compound	space group	functional	elastic constant (C13) [GPa]
Ir2Sr3	R-3, no. 148	ML-r²SCAN	28
Sr2Au4Al3Mn	P-4m2	ML-r²SCAN	68
NiPt2Sc2SiTe3	Cm, no. 8	ML-r²SCAN+rVV10	57
AlGa3Zn2	P-4m2, no. 115	ML-r²SCAN	54
Sc6ZnSb	P4/mmm	ML-r²SCAN	47
VW2Co5	I4/mmm	ML-r²SCAN	191
SnNb2F6	C2/c	ML-r²SCAN+rVV10	25
BBiMg2O6	R3, no. 146	ML-r²SCAN	88
Gd3O7Pu	Cmcm, no. 63	ML-r²SCAN	103
Sc2Co3Sn2	R3m	ML-r²SCAN	57
LaScN2	R-3m	ML-r²SCAN	93
NNaO5Pu	Pmn21, no. 31	ML-r²SCAN	22
C22H28K2O14	P-1, no. 2	ML-r²SCAN+rVV10	14
La2Pt4Sn3Y	P-4m2, no. 115	ML-r²SCAN	99
Ag2PtTa	I-4m2, no. 119	ML-r²SCAN	133
V4Cr2Ga	R-3m	ML-r²SCAN	61